Calculated results with some random noise added

Nitrogen substituting for silicon next to a C_i interstitial in silicon was studied in approximate HSE06, where its binding energy for N_Si(+1) + C_i(0) → N_Si–C_i(+1) equals 3.41 eV.
Interstitial H in the first coordination shell of Mg on the Si sublattice in quartz (SiO2) (P3221) was studied in approximate HSE06 (remark: the host may rearrange around Mg_Si–H_i(+2); the host may rearrange around Mg_Si(+1); a lower state of Mg_Si(+1) may be missing), where its binding energy of the pair in charge state +2 equals 1.22 eV.